formula, space group, theory, remark, top optical phonon [cm⁻¹]
I1 O6 Pb1 Rb1, "P6₃22, no. 182", ML-r²SCANh, without LO-TO splitting, 692
Br1 Cl3 F1 I3 Sr4, "P4/nmm, no. 129", ML-r²SCAN, without LO-TO splitting, 271
Al1 Br4 Cu1, "P-42c, no. 112", ML-r²SCAN+rVV10, without LO-TO splitting, 408
Ir1 Mg1 O4 Ru1, "Imma, no. 74", ML-r²SCAN+U, without LO-TO splitting, 655
C3 Ni3 Pt3 Si2 Y8, "Pmmn, no. 59", ML-r²SCAN, without LO-TO splitting, 825
Br4 I2 Na2 Os1, "I4/mmm, no. 139", ML-r²SCAN+rVV10, without LO-TO splitting, 239
Am1 Bi1 Fr3 O6 Sb1, "P1, no. 1", ML-r²SCAN+rVV10, without LO-TO splitting, 656
Al6 N1 W10, "P-31m, no. 162", ML-r²SCAN, without LO-TO splitting, 574
Al2 O7 Sr1 Ti2, "Pm, no. 6", ML-HSE06, without LO-TO splitting, 846
Ga2 In1 Mn1, "Fm-3m, no. 225", ML-r²SCAN, without LO-TO splitting, 201
Fe1 Ge8 H10 O4, "P-1, no. 2", ML-r²SCAN+rVV10, without LO-TO splitting, 2572
Fr2 Mo3 O10, "C2/c, no. 15", ML-r²SCANh, without LO-TO splitting, 992
As2 O7 Sr1 Zn1, "P2₁/c, no. 14", ML-r²SCAN, without LO-TO splitting, 921
Na3La2Ti2NbO11, P3, ML-r²SCAN, without LO-TO splitting, 826
LaY(PO4)2, I-4, ML-r²SCAN, without LO-TO splitting, 1027
AgSF4, C2/c, ML-r²SCAN, without LO-TO splitting, 750
Al2 Hf1 Ni1 O6, "R3, no. 146", ML-r²SCAN, without LO-TO splitting, 746
Cr3 Na5 O10 Sb2, "P1, no. 1", ML-r²SCAN+U, without LO-TO splitting, 656
Br1 La2 O4 Y1, "Pc, no. 7", ML-r²SCAN, without LO-TO splitting, 545
Al1 O7 Ta1 W1, "Pnma, no. 62", ML-HSE06, without LO-TO splitting, 1061
Mn7 Na32 Nb1 O32, "P1, no. 1", ML-r²SCAN, without LO-TO splitting, 739
CuZn2(PO4)2, P-1, ML-r²SCAN, without LO-TO splitting, 1124
Cu1 K3 Te2, "R-3c, no. 167", ML-r²SCAN+rVV10, without LO-TO splitting, 263
Li2PdS2, Cmc21, ML-r²SCAN, without LO-TO splitting, 403
Na2Sr4N, I41/amd, ML-r²SCAN, without LO-TO splitting, 341
Li2 O12 S3 Sr2, "I2₁3, no. 199", ML-HSE06, without LO-TO splitting, 1217
La1 Te4 Tl1, "Pmmn, no. 59", ML-HSEsol, without LO-TO splitting, 169
Ho1 O6 Y3, "Ia-3, no. 206", ML-r²SCAN, without LO-TO splitting, 594
BiO(NO3), Pcca, ML-r²SCAN+rVV10, without LO-TO splitting, 1547
Er3 O3 P1, "C2/m, no. 12", ML-r²SCAN, without LO-TO splitting, 615
Al1 Cd1 S1 Sb1, "Pna2₁, no. 33", ML-r²SCAN+rVV10, without LO-TO splitting, 411
Zr21TaZn22Fe7N2, P31m, ML-r²SCAN, without LO-TO splitting, 399